Surrogate-model predictions

Nb2GaC(0001) grown on ThRh3(110) / ML-predicted r2SCAN+rVV10 / work of interfacial separation 5.12 J/m²
NdMg2(111) grown on HoTe(100) / ML-predicted r2SCAN+rVV10 / work of interfacial separation 1.32 J/m²